ML-r2SCAN gives ScS₂ (P1̄, no. 2) an E_f of -1.8 eV per atom.

ML-r2SCAN+rVV10 with HSE06 band edges gives Sr₂B₂O₅ (001) contacted by Ni₃Sn₄ (201̄) (remark: this method failed a lab check) an n-type barrier height of 2.3 eV.